Estimated by a model fitted to DFT

{"formula": "HfO2", "sg": "Pca21", "case": "C on Hf's site next to Sn on Hf's site", "xc": "ML-estimated HSE06", "binding energy of the complex (isolated defects minus complex) for neutral pair from neutral constituents [eV]": 0.54}
{"formula": "4H-SiC", "case": "Au–N complex (Au_{Si}–N_{i})", "xc": "ML-predicted HSE06", "remark": "shallow levels aren't counted", "(-1/0) defect level above the top of the valence band [eV]": 1.32}
{"formula": "beta-Si3N4", "sg": "P63/m", "case": "La on Si's site next to Sn on Si's site", "xc": "surrogate HSE06", "remark": "shallow levels aren't counted", "(-1/0) defect level above the top of the valence band [eV]": 1.41}
{"formula": "wurtzite GaN", "case": "Br–Hf complex (BrN–HfGa)", "xc": "ML-HSE06", "remark": "shallow levels aren't counted", "(+1/+3) defect level below the bottom of the conduction band [eV]": 0.91}
{"formula": "monoclinic ZrO2", "case": "diffusion of interstitial Pt, charge state +4", "xc": "ML-predicted HSE06", "migration barrier [eV]": 3.49}
{"formula": "GaP", "sg": "F-43m", "case": "Sb migration by the interstitial mechanism, zinc-blende, charge +1", "xc": "estimated r²SCAN", "migration barrier [eV]": 0.87}
{"formula": "wurtzite AlN", "sg": "P63mc, No. 186", "case": "pair made of I incorporated on the N sublattice and the vanadium interstitial", "xc": "surrogate HSE06", "binding energy of the complex (isolated defects minus complex) for I_{N}^•• + vanadium_{i}^••• -> (I_{N}-vanadium_{i})^••••• [eV]": -2.12}
{"formula": "α-Al2O3", "sg": "R-3c, No. 167", "case": "C–In complex (CO–InAl)", "xc": "estimated HSE06", "binding energy of the complex (isolated defects minus complex) for neutral pair from neutral constituents [eV]": 0.4}